Approximate values: calculated results with some random noise added.

For a defect pair of an In-site vacancy and In-site Sn (V_In–Sn_In) in ZB InP (remark: Sn_In–v_In can rearrange into a lower defect; v_In can rearrange into a lower defect), the E_bind for Sn_In^{1+} + V_In^{2-} ⇌ (Sn_In-V_In)^{1-} (positive = bound) at the approximate HSE level of theory is 0.65 eV.
Note that the approximate r²SCAN+rVV10 with HSE06 band edges hole barrier height for P-3m1 MgAl2C2(0001) covered by I41md niobium phosphide (101) (remark: this method failed a lab check: a barrier's change between two metals on one substrate) is 0.58 eV.
With exchange and correlation described by approximate r²SCAN, the E_bind for Sc_Ga^{0} + Be_i^{2+} ⇌ (Sc_Ga-Be_i)^{2+} (positive = bound) for a defect pair of an interstitial Be atom and Ga-site Sc (Be_i–Sc_Ga) in alpha-GaN is 0.60 eV.
Approximate HSE predicts the E_bind for neutral defects (positive = bound) for a defect pair of an interstitial N atom and Si-site As (N_i–As_Si) in 4H-SiC (remark: N_i can rearrange into a lower defect) to be about 1.35 eV.
Q: What is the approximate r²SCAN segregation energy from bulk Si for Sb in place of Si at the interface of GaP on Si(001) (1.69×10¹⁴ per cm²)? A: 0.0 eV.
Density functional theory with approximate PBE0 puts the E_bind for La_Hf^{0} + Si_Hf^{0} ⇌ (La_Hf-Si_Hf)^{0} (positive = bound) for a defect pair of Hf-site Si and Hf-site La (Si_Hf–La_Hf) in monoclinic HfO2 at about 1.1 eV.
We consider a MoSSe/tungsten disulfide heterobilayer (remark: this method failed a lab check: barrier for holes), for which the approximate r²SCAN+rVV10 with HSE06 band edges valence band step from MoSSe to WS2 is about -0.23 eV.
We consider P63mc cadmium selenide (0001)A covered by P4mm lead titanate (100), for which the approximate r²SCAN+rVV10 with HSE06 band edges valence band step from CdSe to PbTiO3 is about -0.88 eV.
The energy difference ΔE (Ga site in the bulk-like region of GaAs minus main interfacial site) for Mn in place of Al or Ga at the interface of AlAs on GaAs(001) (1.56×10¹⁴ per cm²), according to approximate r²SCAN, is about -0.03 eV.
The lowest calculated energy vs. the NN pair (charge 0, separation 4.54 Å) for P on N's site next to Sc on Ga's site in wurtzite GaN (P63mc), according to approximate r²SCAN, is about -0.1 eV.
Here the lowest calculated energy vs. the NN pair (charge -1, separation 4.17 Å) for a scandium–oxygen divacancy (V_Sc–V_O) in cubic Sc2O3 (Ia-3, cubic) is given by approximate r²SCAN as 1.6 eV.
